Source of all values: a machine-learned model estimating the named method's output, not calculations or measurements. Some random noise has been added.

Surrogate HSE06 puts the total cluster binding energy for a single InSb3V defect in germanium (remark: all defects neutral) at about 5.42 eV.
As for an adsorbed Al atom and the Ni adatom on neighbouring sites in monolayer MoS2, the neutral-state binding energy with surrogate HSE06 comes out at 1.9 eV.
At the surrogate r2SCAN level, the relaxed separation work for the Mg(0001)/LiF(110) (rock salt structure) interface with 1.0e15 O atoms per square centimetre (remark: not checked against measurements) is about 1.28 J/m2.
For S substituting for Si adjacent to a single O interstitial in SiGe (F-43m) (remark: all defects neutral), we find the surrogate HSE06 defect-pair binding energy to be 1.0 eV.
Note on interstitial Au in the first coordination shell of the Ti_Si substitutional defect in SiC (F-43m): complex binding energy (sum of the two neutral formation energies minus that of the neutral pair) with surrogate HSE06 is about 1.0 eV.
Property: relaxed film-substrate work of separation; system: the Ag(111)/rutile-type RuO2(110) interface after the addition of O at 7.7 atoms per nm² (remark: not checked against measurements); surrogate r2SCAN value: 1.38 J/m2.
Q: What is the surrogate r2SCAN dopant segregation energy (best interface site relative to the semiconductor interior, negative if the interface is preferred) for the Nb5Si3/SiGe(001) interface with W at an interstitial site (remark: an idealized interface)? A: about -3.16 eV.
The surrogate r2SCAN result for the dopant segregation energy (best interface site relative to the semiconductor interior, negative if the interface is preferred) of an interstitial vanadium atom at the junction of Pt2Si and Si(111) (remark: an idealized interface) is about -1.95 eV.
In the case of ZnSe (F-43m) containing the B_i defect and the F_i defect as nearest neighbours, the neutral-pair binding energy (positive when the pair is more stable than its separate neutral parts) from surrogate HSE06 is about 3.69 eV.
Entry for Cu(111) in contact with MoO2(010) (tugarinovite structure) across an interface containing Si at a coverage of 0.67 ML (remark: this method has passed no lab check, and failed one on pairs that react): surrogate r2SCAN+rVV10 relaxed separation work = about 1.49 J/m2.
Result for SiGe, ordered as zinc blende (the real alloy is random) containing the Zr-on-Si substitution and substitutional Y on the Si site as nearest neighbours, surrogate HSE06 level, pair binding strength (energy by which the neutral pair lies below its separate neutral constituents): about 1.57 eV.
The relaxed work of adhesion for Pb(001) on C40-type TaSi2(10-11) with C at 1 monolayer coverage trapped beneath the film (remark: not checked against measurements), according to surrogate r2SCAN, is 0.3 J/m².
In surrogate r2SCAN, the bulk-to-interface transfer energy (dopant energy at the best interface site minus that in the semiconductor) associated with a single C atom replacing Si at the junction of NbCrN (relaxed from COD 1528599) and Si(001) (remark: an idealized interface) is -0.7 eV.
Note on the Ta_i defect at the interface that SiGe(001) forms with Hf5Ge3 (remark: an idealized interface): segregation energy (minimum dopant energy over interface sites minus its energy within the semiconductor) with surrogate r2SCAN is -2.59 eV.
At the surrogate r2SCAN level, the work of separation (relaxed separated slabs minus the joined interface, per unit area, with the impurity on its preferred side) for the Cu3Au(111)/Al-ended Ti2AlN(0001) (211 MAX structure) stack with 5.0 atoms/nm² of O between the layers (remark: not checked against measurements) is 2.1 J/m2.
Surrogate r2SCAN puts the relaxed separation work for HfO2(111) (baddeleyite structure) covered first with H at a coverage of 0.89 ML and then with Hf(0001) (remark: not checked against measurements) at 1.2 J/m2.
Entry for a single N interstitial at the Si(111) face beneath a layer of Ga (remark: an idealized interface): surrogate r2SCAN segregation energy per dopant atom = -0.6 eV.
